All values below are estimates from a machine-learned model of what the named method would give, not calculations or measurements. Some random noise has been added.

For an extra O atom between lattice sites bound to the vacancy-dopant cluster C3V in silicon (remark: all defects neutral), the interstitial-to-cluster binding energy expected from ML-estimated HSE06 is about 1.3 eV.
Our ML-estimated r2SCAN+rVV10 estimate of the work of separation after relaxation for Rh(001) in contact with O-ended delafossite-type PdCoO2(0001) across an interface containing H at a dose of 7.3e14 cm^-2 (remark: this method has passed no lab check, and failed one on pairs that react) is about 1.39 J/m².
In this work, the separation energy per unit area (after relaxation, impurity kept on the side that minimizes the energy) for Os(0001) in contact with MoN(10-10) (δ-MoN structure) across an interface containing 12.4 B atoms per square nanometre (remark: not checked against measurements) at the ML-estimated r2SCAN level is 2.86 J/m².
According to ML-estimated HSE06, the binding energy (separated minus paired, all defects neutral) for SiGe (F-43m) containing interstitial Li and one Sn atom in place of a host Ge atom as nearest neighbours equals 0.3 eV.
The ML-estimated HSE06 functional places the neutral-pair binding energy (positive when the pair is more stable than its separate neutral parts) for the Cl_i defect adjacent to C at an interstitial site in CeO2 (Fm-3m) at about 1.20 eV.
Modelling a pair of adjacent defects in LaAlO3 comprising one Cu atom in place of a host Al atom and Sc occupying one La site with ML-estimated HSE06, one finds that the pairing energy (isolated neutral defects minus neutral pair, positive if bound) is 0.8 eV.
The ML-estimated HSE06 data give the complex binding energy (sum of the two neutral formation energies minus that of the neutral pair) for Nb occupying one Si site paired with a substitutional W atom at nearest-neighbour distance in Si (Fd-3m) as 2.91 eV.
At the ML-estimated r2SCAN+rVV10 level, the film-substrate work of separation (including relaxation, with the impurity remaining on the surface where it is more stable) for Pd(001) on baddeleyite-type ZrO2(-111) with 0.75 ML of C trapped beneath the film (remark: this method failed a lab check: a work of adhesion's change between two substrates) is about 0.85 J/m2.
With ML-estimated HSE06, the binding energy (energy released when two neutral defects form a neutral pair) for Al at a site normally held by Si immediately neighbouring Fe at a site normally held by Si in SiGe, ordered as zinc blende (the real alloy is random) is about 0.6 eV.
Our ML-estimated HSE06 estimate of the binding energy (neutral pair relative to its separate neutral parts, positive if bound) for a pair of adjacent defects in TiO2 (I41/amd) comprising Se occupying one O site and an interstitial Zn atom is 0.19 eV.
The table lists the ML-estimated HSE06 neutral-pair binding energy for a complex of Sc at a site normally held by In and an extra N atom between lattice sites at nearest-neighbour separation in In2O3 as 0.91 eV.
The ML-estimated HSE06 value of the interstitial-to-cluster binding energy for an extra N atom between lattice sites attached to a cluster of three Se substituted next to a vacancy in Ge (remark: all defects neutral) is about 1.13 eV.
What does ML-estimated HSE06 give for the interstitial trapping energy of the complex formed when a single Cl interstitial joins the vacancy-centred SeV cluster in silicon (remark: all defects neutral)? 3.72 eV.
The predicted work of separation (relaxed, with the impurity staying on whichever surface gives the lower energy) for Ga(010) in contact with ZrC(001) (rock salt structure) across an interface containing 10.0 F atoms per square nanometre (remark: this method has passed no lab check, and failed one on pairs that react), using ML-estimated r2SCAN+rVV10, is 1.56 J/m².
Note on Cu(111) on cuprite-type Cu2O(111) with C at 7.5 atoms per nm² where the two meet (remark: not checked against measurements): relaxed work of separation (impurity left on the energetically preferred surface) with ML-estimated r2SCAN is about 0.9 J/m².
Next is an extra S atom between lattice sites paired with substitutional Ni on the Si site at nearest-neighbour distance in SiGe, ordered as zinc blende (the real alloy is random) (remark: all defects neutral), where ML-estimated HSE06 puts the defect-defect binding energy at about 1.54 eV.
The defect binding energy (pair and separate parts all uncharged, positive means bound) that ML-estimated HSE06 assigns to a single S atom replacing O with a vacancy on the O sublattice as its nearest neighbour in monoclinic ZrO2 is 0.0 eV.
For the separation energy per unit area (after relaxation, impurity kept on the side that minimizes the energy) for the Pt(001)/MgO(110) (rock salt structure) boundary decorated with F at 0.45 monolayer coverage (remark: not checked against measurements), the ML-estimated r2SCAN value is 1.4 J/m2.
